Al4 Mg4 Sc3 (No. 71) by ML-DFT-r2SCAN -> ω_p,max 3.91 eV
Cu13 Ga5 (No. 166) by ML-DFT-r2SCAN -> ω_p,max 7.41 eV
Ca1 Cu1 Mg3 (No. 65) by ML-DFT-r2SCAN -> ω_p,max 5.80 eV
Ir5 V3 (No. 38) by ML-DFT-r2SCAN -> ω_p,max 4.03 eV